Compound; Symmetry; Case; Functional; Remark; Result
LaMg₂As₂; Aem2; -; ML-r2SCAN, quasi-harmonic to first order; -; αV/3 at 300 K (r2SCAN) 12.3 ×10⁻⁶ K⁻¹
Y₄SiO₈; C2/m; neutral Si vacancy defect, Si-rich; ML-DFT-r2SCAN; -; formation energy E_f 12.46 eV
Sb–Te–Se glass (36 at.% Sb, 58 at.% Te and 6 at.% Se); -; -; ML-r2SCAN+rVV10; a learned potential made the glass; Young's modulus of elasticity 20.6 GPa
FeB₄ on top of BeTe(110); -; -; ML-DFT-r2SCAN; -; specific interface energy γi 1.98 J/m2
gallium lutetium oxide glass (Lu/(Ga+Lu) = 0.09); -; -; ML-DFT-r2SCAN; a learned potential made the glass; zero-frequency dielectric constant 11.6
Ca₀.₅Pb₀.₅Zr₀.₅Hf₀.₅O₃–SrZr₀.₂₅Ti₀.₇₅O₃ heterointerface (substrate: SrZr₀.₅Ti₀.₅O₃(001)); -; -; an ML model of a dielectric-dependent hybrid with spin–orbit coupling; this method failed a lab check; conduction band offset Ec(SrZr₀.₂₅Ti₀.₇₅O₃) − Ec(Ca₀.₅Pb₀.₅Zr₀.₅Hf₀.₅O₃) -1.76 eV
Ca₂O(SO₄); C2/m; (1 0 -1)-oriented surface; ML-r2SCAN+U; -; E_vac − E_VBM 5.82 eV
NiC2O4; P21/c; -; ML-HSE06, on the structure from r2SCAN+U; -; electronic part of the relative permittivity (εel) 3.09